Estimates for ideal, clean interfaces

fcc Cu(110) on orthorhombic InS(100) was studied in surrogate r2SCAN+rVV10 (remark: this method failed a lab check: work of separation), where its separation work equals 1.41 J/m^2.

Within surrogate r2SCAN+rVV10, face-centered cubic Pd(100) on rhombohedral YOF(01-12) (remark: this method failed a lab check: work of separation) is found to have a separation work of 1 J/m^2.

cubic YbHg(110) on orthorhombic BaPd(010) was studied in surrogate r2SCAN+rVV10, where its separation work equals 1.19 J/m^2.

monoclinic Ba2TiO4(001) on monoclinic Sc2Si2O7(010) was studied in surrogate r2SCAN+rVV10, where its separation work equals 1.37 J/m^2.

tetragonal AgTaF6(110) on tetragonal ScVO4(101) was studied in surrogate r2SCAN+rVV10, where its separation work equals 0.55 J/m^2.

F-43m AlSb(110) on Cc Cu2SiSe3(010) was studied in surrogate r2SCAN+rVV10, where its separation work equals 0.67 J/m^2.

Hf(0001)/Y-terminated YB2(0001) (aluminium diboride type) was studied in surrogate r2SCAN+rVV10 (remark: this method has passed no lab check, and failed one on pairs that react), where its ideal work of separation (W_sep) equals 2.59 J/m^2.

Within surrogate r2SCAN+rVV10, cubic ZrMo2(110) on rhombohedral RbLaS2(0001) (remark: this method failed a lab check: work of separation) is found to have a separation work of 0.41 J/m^2.

cubic perovskite RbCaF3(110) on tetragonal AgInS2(101) was studied in surrogate r2SCAN+rVV10, where its separation work equals 0.89 J/m^2.

fcc Cu(100) on cubic PrB6(111) was studied in surrogate r2SCAN+rVV10, where its separation work equals 2.29 J/m^2.

Within surrogate r2SCAN+rVV10, body-centered cubic Na(110) on hexagonal TaS2(0001) is found to have a separation work of 1.77 J/m^2.

Within surrogate r2SCAN+rVV10, orthorhombic Ag2BaSnSe4(001) on orthorhombic BiVO4(010) is found to have a separation work of 0.46 J/m^2.

trigonal Ta2C(01-11) on orthorhombic RuB2(110) was studied in surrogate r2SCAN+rVV10, where its separation work equals 4.36 J/m^2.

Within surrogate r2SCAN+rVV10, Pnma LaRhO3(100) on Pnma YScO3(100) is found to have a separation work of 3.35 J/m^2.

cubic Laves phase NdMg2(110) on body-centered cubic W(110) was studied in surrogate r2SCAN+rVV10, where its separation work equals 3.13 J/m^2.

P63/mmc Na3Sb(0001) on P-3m1 Li2CeP2(0001) was studied in surrogate r2SCAN+rVV10, where its separation work equals 0.49 J/m^2.

Within surrogate r2SCAN+rVV10, P-4m2 Ga2AsP(001) [zincblende (100)] on Fd-3m Ge(100) is found to have a separation work of 1.14 J/m^2.

Within surrogate r2SCAN+rVV10, cubic MgTe2(100) on orthorhombic K2PtS2(001) is found to have a separation work of 0.32 J/m^2.

Within surrogate r2SCAN+rVV10, P63/mmc Nb2AlC(0001) on Pnma PbBr2(001) (remark: this method failed a lab check: work of separation) is found to have a separation work of 1.88 J/m^2.

Within surrogate r2SCAN+rVV10, orthorhombic IrSi(011) on orthorhombic Ag3PSe4(010) (remark: this method failed a lab check: work of separation) is found to have a separation work of 1.15 J/m^2.

orthorhombic YGe(001) on B1 ErAs(100) was studied in surrogate r2SCAN+rVV10, where its separation work equals 1.25 J/m^2.

rhombohedral RbSmS2(0001) on orthorhombic CsS(101) was studied in surrogate r2SCAN+rVV10, where its separation work equals 0.49 J/m^2.

hexagonal Tc(0001) on face-centered cubic Rh(110) was studied in surrogate r2SCAN+rVV10, where its separation work equals 4.88 J/m^2.

Zr(0001)/ZrO2(111) (baddeleyite structure) was studied in surrogate r2SCAN+rVV10 (remark: this method failed a lab check: a work of adhesion's change between two substrates), where its ideal work of separation (W_sep) equals 2.31 J/m^2.